Machine-learning estimates, not calculations

We ran surrogate r2SCAN+rVV10 on SrAl$_{4}$O$_{7}$(001) (C2/c) covered by NaMgAs(001) (P4/nmm) and found that its work of interfacial separation is 0.63 J/m².